A fitted model's guesses for materials that may not exist (not simulated directly):

[ML-DFT (r2SCAN)] amorphous Co0.28Fe0.2Al0.06B0.46 (remark: a learned potential made the glass): formation energy = -0.06 eV/atom
[ML-r²SCAN+rVV10] CuLaO2 [No. 14]: CBM effective mass = 0.78 m₀
[ML-r²SCAN with HSE06's shift] amorphous Ta75Nb25 oxide (remark: a learned potential made the glass; this method failed a lab check): estimated Tauc-plot optical bandgap = 4.41 eV
[ML-r²SCAN with HSE06 band edges] GaAl2N3 [Cm], Si on Al's site (remark: further charges may be stable): (+/0) defect level above the top of the valence band = 4.66 eV
[ML-DFT (r2SCAN)] Ca5FeMgNi3(100) surface [No. 12]: work function φ = 2.77 eV
[ML-r²SCAN+rVV10 with HSE06 band edges] Cr (110) deposited on HfSiO4 (101): n-type barrier height = 2.99 eV
[ML-r²SCAN+rVV10] HgBi4S7 [C2/m], (101) surface: surface formation energy = 0.43 J/m^2
[ML-RPBE] GeIn2S(110) surface [No. 122]: RPBE ΔE_ads(*H) = 0.23 eV
[ML-HSE06 with spin-orbit coupling where it matters, over all directions] Ga4MgO15Si3Sn [No. 11], carriers: electrons: CBM effective mass = 0.42 m₀
[ML-r²SCAN with HSE06 band edges] TiGa3/AlGaSb2 (110) Schottky junction (remark: this method failed a lab check): n-type barrier height = 0.46 eV
[ML-HSE06, on the structure from r²SCAN+U] CaMn2Fe14O24 [C2/m]: high-frequency dielectric constant ε∞ = 5.24
[an ML model of a dielectric-dependent hybrid+SOC] BaxPb1−xHfO3 (x = 0.5)/BaxCa1−xZrO3 (x = 0.5), coherently strained to (001)-oriented LaLuO3 (remark: this method failed a lab check): valence band discontinuity ΔEv (positive if higher in the first layer) = 0.77 eV